* Ni9InNbZr2Hf7 in F-43m: ML-r²SCAN Debye temperature 302 K